Estimated by a model fitted to DFT

The As_O-Cd_Hf pair in monoclinic HfO2 [P21/c] was studied in ML-estimated HSE06 (remark: shallow levels aren't counted), where its location of ε(+3/+1) above the valence band edge equals 2.26 eV.
Within ML-HSE06, a complex of chlorine replacing a nitrogen atom and sulfur in place of one nitrogen atom in wurtzite GaN (remark: shallow levels aren't counted) is found to have a +3/+1 level, VBM-referenced of 2.62 eV.
Within ML-estimated HSE06, the Te-on-Si substitution in the first coordination shell of Cl on the C sublattice in 4H-SiC (remark: shallow levels aren't counted) is found to have a transition level for +4/+3 relative to the VBM of 0.32 eV.
Within ML-predicted HSE06, Fe at a site normally held by Al with Hf at a site normally held by Al as its nearest neighbour in wurtzite AlN (remark: shallow levels aren't counted) is found to have a -1/-2 charge-state transition energy above the VBM of 5.57 eV.
The first-neighbour pair formed by Zn on the Hf sublattice and Sb substituting for Zr in HfZrO4 [Pc] (an ordered alloy) was studied in estimated HSE06 (remark: shallow levels aren't counted), where its thermodynamic charge transition level (+2/+1) from the valence band equals 0.44 eV.